Surrogate-model predictions

wurtzite AlN (P63mc), N on Al's site next to Si on Al's site | ML-predicted HSE | Eb for N_Al⁻ + Si_Al⁺ → (N_Al-Si_Al)⁰ (positive means attraction) 1.1 eV
zinc-blende boron nitride, complex of Mg incorporated on the B sublattice and an interstitial C atom | ML-estimated HSE (remark: shallow levels aren't counted) | (-/2-) defect level above the top of the valence band 4.97 eV
wurtzite GaN (P63mc), Sc on Ga's site next to Y on Ga's site | ML-estimated HSE | Eb for p-type limit, EF = Ev (positive means attraction) 0 eV
SiGe (F-43m), Br migration by the interstitial mechanism, ordered zinc-blende, charge +3 | ML-estimated r²SCAN | migration barrier 1.96 eV
argutite (germanium oxide), complex of C incorporated on the O sublattice and P incorporated on the O sublattice | ML-estimated HSE (remark: shallow levels aren't counted) | (-/3-) defect level above the top of the valence band 3.68 eV
zinc-blende aluminium arsenide (F-43m, no. 216), complex of Mo incorporated on the Al sublattice and an interstitial K atom | ML-predicted HSE (remark: shallow levels aren't counted) | (2+/+) defect level above the top of the valence band 0.8 eV
beta-trisilicon tetranitride (P6₃/m, no. 176), complex of Ge incorporated on the Si sublattice and Re incorporated on the Si sublattice | ML-estimated HSE | Eb for n-type limit, EF = Ec (positive means attraction) -1.22 eV
monoclinic hafnium dioxide, complex of Te incorporated on the O sublattice and an interstitial Ni atom | ML-predicted HSE | Eb for Te_O⁰ + Niᵢ²⁺ → (Te_O-Niᵢ)²⁺ (positive means attraction) 0.83 eV
4H-SiC (P63mc), As on Si's site next to Mn on C's site | estimated HSE | Eb for n-type limit, EF = Ec (positive means attraction) 1.32 eV
zinc-blende gallium monoarsenide, S interstitial migration, doubly negative | ML-r²SCAN | migration barrier 1.1 eV
alpha-aluminium oxide, complex of Mg incorporated on the Al sublattice and Nb incorporated on the Al sublattice | estimated HSE (remark: shallow levels aren't counted) | (-/2-) defect level above the top of the valence band 7.51 eV
α-quartz silicon(IV) oxide, complex of S incorporated on the O sublattice and a Si-on-O antisite | ML-predicted HSE | Eb for neutral pair from neutral constituents (positive means attraction) 1.07 eV
ordered Hf₀.₅Zr₀.₅O₂ (Pc, no. 7), complex of La incorporated on the Hf sublattice and a Hf monovacancy, ordered alloy structure | surrogate HSE | Eb for La_Hf⁺ + V_Hf⁰ → (La_Hf-V_Hf)⁺ (positive means attraction) 1.4 eV
cassiterite (tin(IV) oxide), complex of C incorporated on the Sn sublattice and an interstitial Cl atom | estimated HSE | Eb for p-type limit, EF = Ev (positive means attraction) 1.29 eV
cubic Sc2O3 (Ia-3), Ta on Sc's site next to interstitial H | ML-predicted HSE | Eb for Ta_Sc⁰ + Hᵢ⁻ → (Ta_Sc-Hᵢ)⁻ (positive means attraction) 0.32 eV
cubic yttrium(III) oxide, complex of Ga incorporated on the Y sublattice and an interstitial Cu atom | estimated HSE | Eb for Ga_Y⁰ + Cuᵢ⁻ → (Ga_Y-Cuᵢ)⁻ (positive means attraction) 1.28 eV